# ML estimates for possibly hypothetical materials (not first-principles results)

ML-r2SCAN meta-GGA gives MnTl<sub>6</sub>S<sub>4</sub> [I-4m2] a modulus of rigidity (G) of 8.5 GPa.

ML-r2SCAN with hybrid band edges gives a-Hf<sub>0.8</sub>Sc<sub>0.2</sub>O<sub>1.38</sub>N<sub>0.35</sub>/4H-SiC (remark: a learned potential made the glass; this method failed a lab check) a conduction band offset (Hf<sub>0.8</sub>Sc<sub>0.2</sub>O<sub>1.38</sub>N<sub>0.35</sub> relative to 4H-SiC) of 0.33 eV.

ML-r2SCAN+rVV10 with HSE06 band edges gives monolayer HfS2 on Os(0001) (remark: this method failed a lab check) an n-type Schottky barrier of 0.44 eV.

ML-r2SCAN meta-GGA gives the V<sub>N</sub><sup>0</sup> defect in ScMg<sub>3</sub>N<sub>3</sub> [Pnma] (N-rich) a ΔE<sub>f</sub> of 3.86 eV.

ML-r2SCAN meta-GGA predicts that Fe6As2Ca3Se [C2/m] has a Drude plasma frequency of 1.91 eV.

ML-r2SCAN with hybrid band edges predicts that a-Al<sub>0.9</sub>Ba<sub>0.1</sub>O<sub>1.45</sub>/4H-SiC (remark: a learned potential made the glass; this method failed a lab check) has a conduction band offset (Al<sub>0.9</sub>Ba<sub>0.1</sub>O<sub>1.45</sub> relative to 4H-SiC) of 0.97 eV.

ML-r2SCAN+rVV10 predicts that the (11-26) Co<sub>3</sub>Mg<sub>2</sub>Sb surface [R-3m] has a surface energy γ of 1.47 J/m².

ML-r2SCAN meta-GGA predicts that a-Si<sub>0.9</sub>Ta<sub>0.1</sub>O<sub>1.068</sub>N<sub>0.655</sub> (remark: a learned potential made the glass) has a formation energy E<sub>f</sub> of -2.09 eV per atom.

ML-r2SCAN meta-GGA predicts that a PdCoO<sub>2</sub>/SiGe(110) stack has an interface energy per unit area of -3.83 J/m².

ML-r2SCAN meta-GGA gives the (110) AlFeCrTi surface [F-43m] a surface energy γ of 2.39 J/m².

ML-r2SCAN meta-GGA gives NiCuCo<sub>2</sub>Zn<sub>3</sub>Nb [P4/mmm] a Drude plasma frequency of 3.50 eV.

ML-r2SCAN+U gives Mn<sub>2</sub>CsTl<sub>2</sub>F<sub>7</sub> [P4/mmm] a CBM effective mass of 0.60 m₀.

ML-r2SCAN meta-GGA gives amorphous SiO<sub>2</sub>/HfO<sub>2</sub> with a mixed-oxide dipole layer (75% Ti, 25% Po) (remark: a learned potential made the glass; this method failed a lab check; the HfO2 is largely crystalline) a gate threshold voltage shift of -0.568 V.

ML-r2SCAN meta-GGA predicts that a-Si<sub>0.85</sub>Y<sub>0.12</sub>Sn<sub>0.03</sub>O<sub>1.181</sub>N<sub>0.506</sub> (remark: a learned potential made the glass) has an estimated energy gap including band tails of 3.34 eV.

ML-BEEF-vdW, on RPBE's structures predicts that the (111) Rh<sub>3</sub>Mo surface [Pm-3m] has an adsorption energy ΔE_O calculated with the BEEF-vdW functional of -0.61 eV.

ML-HSE06 hybrid DFT predicts that SrK<sub>2</sub>Br<sub>4</sub> [P-1] has an estimated energy gap of 5.56 eV.